intermetallic Bi2Zn3 sample notes — ML-estimated polycrystalline bulk modulus should be 51 gigapascals.
Ge5Se4O sample notes — ML-estimated polycrystalline bulk modulus should be 22 gigapascals.
cubic intermetallic MnTc (Pm-3m, cubic) sample notes — ML-estimated polycrystalline bulk modulus should be 190 gigapascals.
Ti0.8Zr0.2 sample notes — ML-estimated polycrystalline bulk modulus should be 100 gigapascals.